Task: estimate the ML-r²SCAN+rVV10 result for Ir(001)/B-terminated Mo2B(001) (remark: this method failed a lab check).
Answer: work of separation 5.57 J/m²

Task: estimate the ML-r²SCAN+rVV10 result for Ir(111)/Sr-terminated SrSnO3(010) (remark: this method failed a lab check).
Answer: work of separation 0.94 J/m²

Task: estimate the ML-r²SCAN+rVV10 result for Bi(0001) on LiAlO2(100) (γ-LiAlO2 structure) (remark: this method failed a lab check).
Answer: work of separation 0.25 J/m²

Task: estimate the ML-r²SCAN+rVV10 result for NiAl(110)/Ta-terminated Ta2AlC(0001) (remark: this method failed a lab check).
Answer: work of separation 4.48 J/m²

Q: What does ML-r²SCAN+rVV10 give for Be(0001)/CaCO3(10−14) (remark: this method failed a lab check)?
A: The work of separation is 0.55 J/m².

Q: What does ML-r²SCAN+rVV10 give for Ni(111)/RuB2(210) (remark: this method failed a lab check)?
A: The work of separation is 3.92 J/m².

Task: estimate the ML-r²SCAN+rVV10 result for Sr(111)/Mo-terminated MoC(0001) (remark: this method failed a lab check).
Answer: work of separation 1.89 J/m²

Q: What does ML-r²SCAN+rVV10 give for K(110) on KBr(001) (rock salt structure) (remark: this method failed a lab check)?
A: The work of separation is 0.19 J/m².

Q: What does ML-r²SCAN+rVV10 give for V(110)/ZnO(11−20) (remark: this method failed a lab check)?
A: The work of separation is 3.03 J/m².

Task: estimate the ML-r²SCAN+rVV10 result for Ag(111)/YTaO4(−111) (remark: this method failed a lab check).
Answer: work of separation 0.60 J/m²

Task: estimate the ML-r²SCAN+rVV10 result for Re(0001)/HfSiO4(100) (remark: this method failed a lab check).
Answer: work of separation 1.14 J/m²

Q: What does ML-r²SCAN+rVV10 give for Cu3Au(111) on LaAlO3(10−10) (rhombohedral perovskite structure) (remark: this method failed a lab check)?
A: The work of separation is 0.88 J/m².

Task: estimate the ML-r²SCAN+rVV10 result for In(101)/YOF(0001) (remark: this method failed a lab check).
Answer: work of separation 0.32 J/m²

Q: What does ML-r²SCAN+rVV10 give for Zn(0001) on TiSi-ended Ti5Si3(10−11) (Mn5Si3 structure) (remark: this method failed a lab check)?
A: The work of separation is 2.40 J/m².

Q: What does ML-r²SCAN+rVV10 give for Ni(001) on SrF2(111) (fluorite structure) (remark: this method failed a lab check)?
A: The work of separation is 0.62 J/m².

Q: What does ML-r²SCAN+rVV10 give for CuPd(110)/TiB(101) (remark: this method failed a lab check)?
A: The work of separation is 3.85 J/m².

Task: estimate the ML-r²SCAN+rVV10 result for Au(111)/ThO2(111) (remark: this method failed a lab check).
Answer: work of separation 0.76 J/m²

Task: estimate the ML-r²SCAN+rVV10 result for NiAl(110)/CaMoO4(001) (remark: this method failed a lab check).
Answer: work of separation 0.63 J/m²

Q: What does ML-r²SCAN+rVV10 give for Tl(0001) on WO3(001) (monoclinic tungsten trioxide structure) (remark: this method failed a lab check)?
A: The work of separation is 0.70 J/m².

Task: estimate the ML-r²SCAN+rVV10 result for CuAu(101)/CeO2(111) (remark: this method failed a lab check).
Answer: work of separation 1.03 J/m²

Task: estimate the ML-r²SCAN+rVV10 result for Mg(0001)/YAlO3(100) (remark: this method failed a lab check).
Answer: work of separation 1.02 J/m²

Task: estimate the ML-r²SCAN+rVV10 result for NiAl(110)/Ta2O5(111) (remark: this method failed a lab check).
Answer: work of separation 0.91 J/m²

Q: What does ML-r²SCAN+rVV10 give for Ta(110) on BeO(11−20) (wurtzite structure) (remark: this method failed a lab check)?
A: The work of separation is 1.18 J/m².

Task: estimate the ML-r²SCAN+rVV10 result for Pb(111)/BaF2(111) (remark: this method failed a lab check).
Answer: work of separation 0.29 J/m²